a-Ni₅₆Ta₂₄P₂₀ by ML-r²SCAN (remark: a learned potential made the glass) => density (d) 10.9 g/cm^3
melt-quenched amorphous Ge₂₄P₁₄Te₃₇Se₂₅ by ML-r²SCAN+rVV10 (remark: a learned potential made the glass) => density (d) 4.7 g/cm^3
amorphous Ag80Si20 oxide by ML-r²SCAN+rVV10 (remark: a learned potential made the glass) => density (d) 6.5 g/cm^3
amorphous P79W11Ge10 oxide by ML-r²SCAN+rVV10 (remark: a learned potential made the glass) => density (d) 3.2 g/cm^3
amorphous Ge51S25As24 by ML-r²SCAN+rVV10 (remark: a learned potential made the glass) => density (d) 4.4 g/cm^3
melt-quenched amorphous (Na₂O)₀.₆₉(Al₂O₃)₀.₂₂(B₂O₃)₀.₀₉ by ML-r²SCAN+rVV10 (remark: a learned potential made the glass) => density (d) 2.7 g/cm^3
amorphous P34Sn24Al22Zn20 oxide by ML-r²SCAN+rVV10 (remark: a learned potential made the glass) => density (d) 4.1 g/cm^3
amorphous Si42Ge23K19Y16 oxide by ML-r²SCAN+rVV10 (remark: a learned potential made the glass) => density (d) 3.2 g/cm^3
melt-quenched amorphous Hf₅As₇Te₈₈ by ML-r²SCAN+rVV10 (remark: a learned potential made the glass) => density (d) 5.7 g/cm^3
melt-quenched amorphous La₀.₇₈Si₀.₂₂O₀.₉₈N₀.₄₂ by ML-r²SCAN+rVV10 (remark: a learned potential made the glass) => density (d) 5.8 g/cm^3
a-Mo₇₃Au₂₁Ta₆ by ML-r²SCAN (remark: a learned potential made the glass) => density (d) 12.3 g/cm^3
amorphous Si52B44Zr4 oxide by ML-r²SCAN+rVV10 (remark: a learned potential made the glass) => density (d) 2.2 g/cm^3
melt-quenched amorphous Co₃₇B₅₂Te₁₁ by ML-r²SCAN (remark: a learned potential made the glass) => density (d) 6.5 g/cm^3
amorphous Zn38Mg27Sn19Ga16 oxide by ML-r²SCAN+rVV10 (remark: a learned potential made the glass) => density (d) 5.2 g/cm^3
melt-quenched amorphous (Y₂O₃)₀.₃₇(TiO₂)₀.₆₃ by ML-r²SCAN+rVV10 (remark: a learned potential made the glass) => density (d) 4.7 g/cm^3
melt-quenched amorphous (SiO₂)₀.₆₂₁(Y₂O₃)₀.₁₅₉(Al₂O₃)₀.₁₁₇(La₂O₃)₀.₁₀₃ by ML-r²SCAN+rVV10 (remark: a learned potential made the glass) => density (d) 3.9 g/cm^3
melt-quenched amorphous Zn₄₉Te₃₂S₁₉ by ML-r²SCAN+rVV10 (remark: a learned potential made the glass) => density (d) 5.1 g/cm^3
melt-quenched amorphous (MgO)₀.₇₀₁(Al₂O₃)₀.₂₉₉ by ML-r²SCAN+rVV10 (remark: a learned potential made the glass) => density (d) 3.0 g/cm^3
melt-quenched amorphous (ZrO₂)₀.₉₁₉(Al₂O₃)₀.₀₈₁ by ML-r²SCAN+rVV10 (remark: a learned potential made the glass) => density (d) 5.2 g/cm^3
amorphous Sb11Hf7Mo5Te77 by ML-r²SCAN+rVV10 (remark: a learned potential made the glass) => density (d) 6.0 g/cm^3
melt-quenched amorphous (Na₂O)₀.₂₆₇(B₂O₃)₀.₂₃₃(Al₂O₃)₀.₂₂₄(SiO₂)₀.₂₇₆ by ML-r²SCAN+rVV10 (remark: a learned potential made the glass) => density (d) 2.3 g/cm^3
melt-quenched amorphous (TeO₂)₀.₈₁₄(SiO₂)₀.₁₅₅(Ga₂O₃)₀.₀₃₁ by ML-r²SCAN+rVV10 (remark: a learned potential made the glass) => density (d) 5.1 g/cm^3
melt-quenched amorphous (ZrO₂)₀.₉₁₃(Bi₂O₃)₀.₀₈₇ by ML-r²SCAN+rVV10 (remark: a learned potential made the glass) => density (d) 6.1 g/cm^3
amorphous Fe74Co11Zr11Si4 by ML-r²SCAN (remark: a learned potential made the glass) => density (d) 7.5 g/cm^3
melt-quenched amorphous (SiO₂)₀.₇₄(GeO₂)₀.₂₆ by ML-r²SCAN+rVV10 (remark: a learned potential made the glass) => density (d) 2.6 g/cm^3
amorphous Sn64P27Ba9 oxide by ML-r²SCAN+rVV10 (remark: a learned potential made the glass) => density (d) 5.2 g/cm^3
melt-quenched amorphous Nb₁₀Si₈Sb₁₀Te₇₂ by ML-r²SCAN+rVV10 (remark: a learned potential made the glass) => density (d) 5.4 g/cm^3
melt-quenched amorphous Mg₉Te₉₁ by ML-r²SCAN+rVV10 (remark: a learned potential made the glass) => density (d) 5.6 g/cm^3
amorphous Ti78K14B8 by ML-r²SCAN (remark: a learned potential made the glass) => density (d) 3.7 g/cm^3
melt-quenched amorphous (SnO₂)₀.₈₃₉(In₂O₃)₀.₀₇₅(HfO₂)₀.₀₈₆ by ML-r²SCAN+rVV10 (remark: a learned potential made the glass) => density (d) 6.9 g/cm^3
amorphous Ta92Al8 oxide by ML-r²SCAN+rVV10 (remark: a learned potential made the glass) => density (d) 7.2 g/cm^3
melt-quenched amorphous (SrO)₀.₉₈₅(Sc₂O₃)₀.₀₁₅ by ML-r²SCAN+rVV10 (remark: a learned potential made the glass) => density (d) 4.3 g/cm^3